Estimates, from a fitted model

Ag0.9Au0.1 (Fm-3m) (ML-estimated elastic constant c12: 96 gigapascals)